Please note that all values here are machine-learned estimates of the indicated method's results, not actual calculations or measurements. Some random noise has been added.

Here the complex binding energy (neutral pair from neutral constituents, energy released on pairing) for Ba on Si's site next to Sc on Ge's site in zinc-blende SiGe (F-43m, an ordered alloy) is given by ML-predicted HSE as about 3.12 eV.
Method: ML-predicted HSE; property: pair binding energy for neutral defects (positive if bound); structure: a substitutional carbon atom paired with a substitutional iron atom in diamond-cubic germanium (No. 227); value: 1.1 eV.
For niobium at the germanium position adjacent to a vacancy on the silicon sublattice (Nb_Ge–V_Si) in zinc-blende Si₀.₅Ge₀.₅ (ordered arrangement of the alloy atoms), we find the ML-predicted HSE pair binding energy for neutral pair from neutral constituents (energy released on pairing) to be about 2.8 eV.
In ML-predicted HSE, the incremental binding energy (separate cluster and interstitial minus the combined complex, all neutral) associated with a complex of one vacancy and one Zn on adjoining lattice sites in germanium with interstitial Au attached is 4.6 eV.
With the ML-predicted HSE functional, the binding energy for neutral defects (positive if bound) for a complex of chromium on a lattice site and tungsten at an interstitial site in diamond cubic Si works out to 2.29 eV.
For the Re_{Si}-Pd_{Si} complex in Si-I, the binding energy (positive if they attract) (between neutral defects) expected from ML-predicted HSE is 0.19 eV.
This section concerns Mn on Ge's site next to Sn on Ge's site in diamond-cubic Ge (Fd-3m), whose binding energy E_b (neutral pair from neutral constituents, energy cost of separating the pair) in ML-predicted HSE is about 0.27 eV.
